crystal  space group  functional  electron effective mass [m0]
ZnNiF4  P-1  ML-r²SCAN+U  0.52